Learned estimates of DFT results for known or invented materials (not calculations):

compound; method; remark; ΦBn [eV]
Au(110)–1L-BiOCl interface; ML-r²SCAN+rVV10 with HSE06 band edges; this method failed a lab check; -0.09
Cu3Au(111)–1L-MoSSe (Se side down) interface; ML-r²SCAN+rVV10 with HSE06 band edges; this method failed a lab check; 0.76